Estimated by a model fitted to DFT

Pm-3m HoTl(110) on P63/mmc Ti(0001)
functional: ML-estimated r2SCAN+rVV10
work of separation: 3 J/m²

cubic cobalt monosilicide (110) on orthorhombic barium indate (100)
functional: ML-estimated r2SCAN+rVV10
remark: this method failed a lab check: work of separation
work of separation: 2.9 J/m²

rhombohedral PtCoO2(0001) on orthorhombic YGe3(001)
functional: ML-estimated r2SCAN+rVV10
work of separation: 4.5 J/m²

film of beryllium(0001) on Sr-ended strontium zirconate (010)
functional: ML-estimated r2SCAN+rVV10
remark: this method failed a lab check: a work of adhesion's change between two substrates
work of separation: 1 J/m²

film of copper(001) on graphite-structured carbon(0001)
functional: ML-estimated r2SCAN+rVV10
remark: this method failed its lab check
work of separation: 0.5 J/m²

P-62m Pd2Ge(10-10) on Fddd Sc2Te3(001)
functional: ML-estimated r2SCAN+rVV10
remark: this method failed a lab check: work of separation
work of separation: 1.2 J/m²

P6222 TaGe2(0001) on P4/mmm TiAl(101)
functional: ML-estimated r2SCAN+rVV10
work of separation: 4 J/m²

C2/m NbSb2(20-1) on P63/mmc Li3P(0001)
functional: ML-estimated r2SCAN+rVV10
remark: this method failed a lab check: work of separation
work of separation: 0.6 J/m²

cubic HoMg(100) on tetragonal TiGa3(112)
functional: ML-estimated r2SCAN+rVV10
work of separation: 2.7 J/m²

cubic scandium monoselenide (100) on rhombohedral LiPb(01-12)
functional: ML-estimated r2SCAN+rVV10
work of separation: 0.6 J/m²

film of CuAu(101) on yttrium orthovanadate (110)
functional: ML-estimated r2SCAN+rVV10
remark: this method failed a lab check: a work of adhesion's change between two substrates
work of separation: 0.6 J/m²

cubic tantalum nitride (100) on hafnium oxide (001) (Pbca)
functional: ML-estimated r2SCAN+rVV10
remark: this method failed a lab check: work of separation
work of separation: 2.2 J/m²

cubic MgCu2(110) on tungsten(110) (Im-3m)
functional: ML-estimated r2SCAN+rVV10
work of separation: 3.8 J/m²

cubic Cu3Au(110) on cubic niobium nitride (100)
functional: ML-estimated r2SCAN+rVV10
work of separation: 2 J/m²

P6/mmm MgB2(10-11) on Pnma BaSi2O5(100)
functional: ML-estimated r2SCAN+rVV10
remark: this method failed a lab check: work of separation
work of separation: 0.4 J/m²

tetragonal V3B2(201) on cubic NbRh3(100)
functional: ML-estimated r2SCAN+rVV10
work of separation: 5.1 J/m²